Output of a DFT surrogate for possibly hypothetical materials.

ML-DFT-r2SCAN gives hexagonal MgPt3Si2 (space group P6/mmm) a stiffness matrix element C12 of 117 GPa.